ML-r²SCAN+rVV10 gives Sr2MgBr6 (P21/c) an average electron effective mass of 0.34 m0. ML-r2SCAN predicts that S8O21 (P4/nmm) (remark: without LO-TO splitting) has a top zone-centre optical mode of 1488 cm^-1. ML-HSE06 with spin-orbit coupling where it matters, averaged at 300 K, over all directions gives NaTaAg2P8S16 (P-1) an average hole effective mass (HSE06) of 2.83 m0. ML-r2SCAN predicts that amorphous SiO2/HfO2 with an oxide layer of Y (remark: a learned potential made the glass; this method failed a lab check; the HfO2 is largely crystalline) has a threshold-voltage change (ΔVTH) of -0.389 V.